CaSnO$_{3}$/CaHf$_{0.25}$Ti$_{0.75}$O$_{3}$ heterostructure, (001) orientation, at the in-plane lattice constant of KNbO$_{3}$ by an ML model of a dielectric-dependent hybrid + spin-orbit coupling (remark: this method failed a lab check) → valence band offset E$_{v}$(first layer) − E$_{v}$(second layer) -0.73 eV
β-AlGaO3/β-Al1.5Ga0.5O3 on β-Al0.25Ga1.75O3(−201) by an ML model of a dielectric-dependent hybrid + spin-orbit coupling (remark: this method failed a lab check) → valence band offset E$_{v}$(first layer) − E$_{v}$(second layer) 0.19 eV
La$_{0.5}$Bi$_{0.5}$Al$_{0.75}$Sc$_{0.25}$O$_{3}$/NaSbO$_{3}$ heterostructure, (001) orientation, at the in-plane lattice constant of SrZr$_{0.25}$Ti$_{0.75}$O$_{3}$ by an ML model of a dielectric-dependent hybrid + spin-orbit coupling (remark: this method failed a lab check) → valence band offset E$_{v}$(first layer) − E$_{v}$(second layer) 0.90 eV
PbSnO$_{3}$/Ba$_{0.5}$Sr$_{0.5}$Hf$_{0.75}$Ti$_{0.25}$O$_{3}$ heterostructure, (001) orientation, at the in-plane lattice constant of K$_{0.5}$Ag$_{0.5}$NbO$_{3}$ by an ML model of a dielectric-dependent hybrid + spin-orbit coupling (remark: this method failed a lab check) → valence band offset E$_{v}$(first layer) − E$_{v}$(second layer) 0.77 eV
SrSnO$_{3}$/SrZr$_{0.25}$Ti$_{0.75}$O$_{3}$ heterostructure, (001) orientation, at the in-plane lattice constant of KTa$_{0.75}$Nb$_{0.25}$O$_{3}$ by an ML model of a dielectric-dependent hybrid + spin-orbit coupling (remark: this method failed a lab check) → valence band offset E$_{v}$(first layer) − E$_{v}$(second layer) -0.78 eV
K0.5Na0.5NbO3/Sr0.5Ca0.5HfO3 on Ca0.5Pb0.5SnO3(001) by an ML model of a dielectric-dependent hybrid + spin-orbit coupling (remark: this method failed a lab check) → valence band offset E$_{v}$(first layer) − E$_{v}$(second layer) 0.59 eV
β-(Al$_{0.375}$Ga$_{0.625}$)$_{2}$O$_{3}$/β-Al$_{1.25}$In$_{0.25}$Ga$_{0.5}$O$_{3}$ heterostructure, (010) orientation, at the in-plane lattice constant of β-Al$_{1.5}$Ga$_{0.5}$O$_{3}$ by an ML model of a dielectric-dependent hybrid + spin-orbit coupling (remark: this method failed a lab check) → valence band offset E$_{v}$(first layer) − E$_{v}$(second layer) 0.15 eV
PbHf$_{0.25}$Ti$_{0.75}$O$_{3}$/PbSn$_{0.5}$Ti$_{0.5}$O$_{3}$ heterostructure, (001) orientation, at the in-plane lattice constant of BaSn$_{0.25}$Ti$_{0.75}$O$_{3}$ by an ML model of a dielectric-dependent hybrid + spin-orbit coupling (remark: this method failed a lab check) → valence band offset E$_{v}$(first layer) − E$_{v}$(second layer) 0.12 eV
β-(Al$_{0.375}$Ga$_{0.625}$)$_{2}$O$_{3}$/β-Al$_{1.25}$In$_{0.25}$Ga$_{0.5}$O$_{3}$ heterostructure, (001) orientation, at the in-plane lattice constant of β-Al$_{0.5}$Ga$_{1.5}$O$_{3}$ by an ML model of a dielectric-dependent hybrid + spin-orbit coupling (remark: this method failed a lab check) → valence band offset E$_{v}$(first layer) − E$_{v}$(second layer) 0.13 eV
NaSbO$_{3}$/SrSnO$_{3}$ heterostructure, (001) orientation, at the in-plane lattice constant of PrScO$_{3}$ by an ML model of a dielectric-dependent hybrid + spin-orbit coupling (remark: this method failed a lab check) → valence band offset E$_{v}$(first layer) − E$_{v}$(second layer) 0.12 eV
NaTaO$_{3}$/LaGa$_{0.5}$Sc$_{0.5}$O$_{3}$ heterostructure, (001) orientation, at the in-plane lattice constant of KNbO$_{3}$ by an ML model of a dielectric-dependent hybrid + spin-orbit coupling (remark: this method failed a lab check) → valence band offset E$_{v}$(first layer) − E$_{v}$(second layer) -0.07 eV
β-Ga$_{2}$O$_{3}$/β-(Al$_{0.75}$Ga$_{0.25}$)$_{2}$O$_{3}$ heterostructure, (010) orientation, at the in-plane lattice constant of β-Ga$_{2}$O$_{3}$ by an ML model of a dielectric-dependent hybrid + spin-orbit coupling (remark: this method failed a lab check) → valence band offset E$_{v}$(first layer) − E$_{v}$(second layer) 0.13 eV
β-In0.25Ga1.75O3/β-Al1.25Ga0.75O3 on β-In0.25Ga1.75O3(010) by an ML model of a dielectric-dependent hybrid + spin-orbit coupling (remark: this method failed a lab check) → valence band offset E$_{v}$(first layer) − E$_{v}$(second layer) 0.01 eV
SrTi$_{0.75}$Ge$_{0.25}$O$_{3}$/Ba$_{0.5}$Ca$_{0.5}$TiO$_{3}$ heterostructure, (001) orientation, at the in-plane lattice constant of SrTi$_{0.75}$Ge$_{0.25}$O$_{3}$ by an ML model of a dielectric-dependent hybrid + spin-orbit coupling (remark: this method failed a lab check) → valence band offset E$_{v}$(first layer) − E$_{v}$(second layer) -0.08 eV
β-Ga$_{2}$O$_{3}$/β-(In$_{0.25}$Ga$_{0.75}$)$_{2}$O$_{3}$ heterostructure, (001) orientation, at the in-plane lattice constant of β-Ga$_{2}$Te$_{3}$ by an ML model of a dielectric-dependent hybrid + spin-orbit coupling (remark: this method failed a lab check) → valence band offset E$_{v}$(first layer) − E$_{v}$(second layer) 0.02 eV
β-Al$_{0.5}$In$_{0.5}$GaO$_{3}$/β-In$_{2}$O$_{3}$ heterostructure, (010) orientation, at the in-plane lattice constant of β-Al$_{0.5}$Ga$_{1.5}$O$_{3}$ by an ML model of a dielectric-dependent hybrid + spin-orbit coupling (remark: this method failed a lab check) → valence band offset E$_{v}$(first layer) − E$_{v}$(second layer) 0.05 eV
YGaO3/PbTiO3 on NdGaO3(001) by an ML model of a dielectric-dependent hybrid + spin-orbit coupling (remark: this method failed a lab check) → valence band offset E$_{v}$(first layer) − E$_{v}$(second layer) -1.43 eV
β-Al$_{0.75}$In$_{0.5}$Ga$_{0.75}$O$_{3}$/β-(In$_{0.125}$Ga$_{0.875}$)$_{2}$O$_{3}$ heterostructure, (010) orientation, at the in-plane lattice constant of β-AlGaO$_{3}$ by an ML model of a dielectric-dependent hybrid + spin-orbit coupling (remark: this method failed a lab check) → valence band offset E$_{v}$(first layer) − E$_{v}$(second layer) 0.11 eV
β-(Al$_{0.75}$In$_{0.25}$)$_{2}$O$_{3}$/β-Ga$_{2}$O$_{3}$ heterostructure, (001) orientation, at the in-plane lattice constant of β-In$_{0.25}$Ga$_{1.75}$O$_{3}$ by an ML model of a dielectric-dependent hybrid + spin-orbit coupling (remark: this method failed a lab check) → valence band offset E$_{v}$(first layer) − E$_{v}$(second layer) -0.32 eV
β-In0.5Ga1.5O3/β-Al0.75In0.5Ga0.75O3 on β-Ga2O3(001) by an ML model of a dielectric-dependent hybrid + spin-orbit coupling (remark: this method failed a lab check) → valence band offset E$_{v}$(first layer) − E$_{v}$(second layer) 0.03 eV
β-Al$_{0.25}$In$_{0.5}$Ga$_{1.25}$O$_{3}$/β-AlIn$_{0.5}$Ga$_{0.5}$O$_{3}$ heterostructure, (010) orientation, at the in-plane lattice constant of β-Al$_{0.25}$In$_{0.25}$Ga$_{1.5}$O$_{3}$ by an ML model of a dielectric-dependent hybrid + spin-orbit coupling (remark: this method failed a lab check) → valence band offset E$_{v}$(first layer) − E$_{v}$(second layer) 0.19 eV
β-Al1.5Ga0.5O3/β-In0.25Ga1.75O3 on β-Ga2O3(010) by an ML model of a dielectric-dependent hybrid + spin-orbit coupling (remark: this method failed a lab check) → valence band offset E$_{v}$(first layer) − E$_{v}$(second layer) -0.08 eV
Ca0.5Pb0.5Hf0.25Sn0.75O3/BaHf0.25Ti0.75O3 on NdGaO3(001) by an ML model of a dielectric-dependent hybrid + spin-orbit coupling (remark: this method failed a lab check) → valence band offset E$_{v}$(first layer) − E$_{v}$(second layer) 0.94 eV
β-(Al$_{0.625}$Ga$_{0.375}$)$_{2}$O$_{3}$/β-(Al$_{0.375}$Ga$_{0.625}$)$_{2}$O$_{3}$ heterostructure, ($\bar{2}$01) orientation, at the in-plane lattice constant of β-Ga$_{2}$O$_{3}$ by an ML model of a dielectric-dependent hybrid + spin-orbit coupling (remark: this method failed a lab check) → valence band offset E$_{v}$(first layer) − E$_{v}$(second layer) -0.16 eV
β-(Al$_{0.25}$Ga$_{0.75}$)$_{2}$O$_{3}$/β-(Al$_{0.625}$Ga$_{0.375}$)$_{2}$O$_{3}$ heterostructure, (001) orientation, at the in-plane lattice constant of β-Al$_{0.75}$In$_{0.25}$GaO$_{3}$ by an ML model of a dielectric-dependent hybrid + spin-orbit coupling (remark: this method failed a lab check) → valence band offset E$_{v}$(first layer) − E$_{v}$(second layer) 0.21 eV
β-AlIn$_{0.25}$Ga$_{0.75}$O$_{3}$/β-Ga$_{2}$O$_{3}$ heterostructure, (010) orientation, at the in-plane lattice constant of β-In$_{0.25}$Ga$_{1.75}$O$_{3}$ by an ML model of a dielectric-dependent hybrid + spin-orbit coupling (remark: this method failed a lab check) → valence band offset E$_{v}$(first layer) − E$_{v}$(second layer) -0.09 eV
β-Al1.5In0.5O3/β-Al0.75Ga1.25O3 on β-Al1.25In0.5Ga0.25O3(010) by an ML model of a dielectric-dependent hybrid + spin-orbit coupling (remark: this method failed a lab check) → valence band offset E$_{v}$(first layer) − E$_{v}$(second layer) -0.30 eV
β-(Al$_{0.75}$In$_{0.25}$)$_{2}$O$_{3}$/β-AlGaO$_{3}$ heterostructure, (001) orientation, at the in-plane lattice constant of β-Al$_{0.75}$Ga$_{1.25}$O$_{3}$ by an ML model of a dielectric-dependent hybrid + spin-orbit coupling (remark: this method failed a lab check) → valence band offset E$_{v}$(first layer) − E$_{v}$(second layer) -0.04 eV
β-(Al$_{0.125}$Ga$_{0.875}$)$_{2}$O$_{3}$/β-Al$_{0.25}$In$_{0.5}$Ga$_{1.25}$O$_{3}$ heterostructure, ($\bar{2}$01) orientation, at the in-plane lattice constant of β-Ga$_{2}$O$_{3}$ by an ML model of a dielectric-dependent hybrid + spin-orbit coupling (remark: this method failed a lab check) → valence band offset E$_{v}$(first layer) − E$_{v}$(second layer) -0.39 eV
SrZrO3/Ba0.5Ca0.5Zr0.25Hf0.75O3 on Sr0.5Pb0.5HfO3(001) by an ML model of a dielectric-dependent hybrid + spin-orbit coupling (remark: this method failed a lab check) → valence band offset E$_{v}$(first layer) − E$_{v}$(second layer) -0.01 eV
SrZr$_{0.25}$Sn$_{0.75}$O$_{3}$/KTaO$_{3}$ heterostructure, (001) orientation, at the in-plane lattice constant of K$_{0.5}$Ag$_{0.5}$TaO$_{3}$ by an ML model of a dielectric-dependent hybrid + spin-orbit coupling (remark: this method failed a lab check) → valence band offset E$_{v}$(first layer) − E$_{v}$(second layer) -0.41 eV
β-Al$_{0.75}$In$_{0.5}$Ga$_{0.75}$O$_{3}$/β-Al$_{1.25}$In$_{0.5}$Ga$_{0.25}$O$_{3}$ heterostructure, ($\bar{2}$01) orientation, at the in-plane lattice constant of β-Al$_{0.5}$Ga$_{1.5}$O$_{3}$ by an ML model of a dielectric-dependent hybrid + spin-orbit coupling (remark: this method failed a lab check) → valence band offset E$_{v}$(first layer) − E$_{v}$(second layer) 0.20 eV